Estimated by a model fitted to DFT

We ran ML-predicted HSE06 on the Nb_Ga-S_O pair in beta-Ga2O3 (C2/m) and found that its binding energy for Nb_Ga(+2) + S_O(+2) → Nb_Ga–S_O(+4) is -1.13 eV.
When Ag on Zn's site next to Ta on Zn's site in zinc-blende ZnS is calculated with ML-predicted HSE06 (remark: shallow levels aren't counted), the thermodynamic +1/0 level above the valence band is 0.26 eV.
We ran surrogate HSE06 on interstitial O and Y on the Si sublattice on neighbouring sites in beta-Si3N4 and found that its energy released by the reaction Y_Si(0) + O_i(0) → Y_Si–O_i(0) is 1.24 eV.
We ran surrogate HSE06 on F at an O site paired with Fe in place of one Al atom in α-Al2O3 (remark: shallow levels aren't counted) and found that its ε(+2/+1) above the valence band maximum is 0.63 eV.
When W on the Hf site next to interstitial K in monoclinic HfO2 is calculated with estimated HSE06, the stabilization energy of the pair in W_Hf(-3) + K_i(0) → W_Hf–K_i(-3) is 1.29 eV.
We ran surrogate HSE06 on a complex of C on the Zr sublattice and a single Ti atom replacing Zr at nearest-neighbour separation in monoclinic ZrO2 and found that its reaction energy gain for C_Zr(-2) + Ti_Zr(-1) → C_Zr–Ti_Zr(-3) is 0.15 eV.
We ran estimated HSE06 on a single F interstitial paired with a single O interstitial at nearest-neighbour distance in zinc-blende InP and found that its binding energy of the complex formed via F_i(+1) + O_i(0) → F_i–O_i(+1) is 0.46 eV.
When an extra, interstitial iron atom beside an extra, interstitial chlorine atom in rutile GeO2 (P42/mnm) is calculated with estimated HSE06, the binding energy (positive if they attract) (Cl_i(+1) + Fe_i(0) → Cl_i–Fe_i(+1)) is 1.15 eV.
When Cl_O bound to a nearest-neighbour O vacancy in the +3 charge state in Sc2O3 (bixbyite) is calculated with surrogate r2SCAN, the hopping barrier for long-range diffusion is 1.84 eV.
When a nearest-neighbor pair of an Au atom occupying a Si site and Al replacing a Si atom in silicon is calculated with surrogate HSE06 (remark: shallow levels aren't counted), the thermodynamic charge transition level (-1/-2) from the valence band is 1.09 eV.
We ran estimated HSE06 on a complex of a vacancy on the yttrium site and interstitial copper in cubic Y2O3 (Ia-3) and found that its binding energy for all-neutral constituents is 6.9 eV.
We ran ML-predicted HSE06 on the La interstitial [+3] in BN (F-43m) (zinc-blende) and found that its migration barrier is 3.09 eV.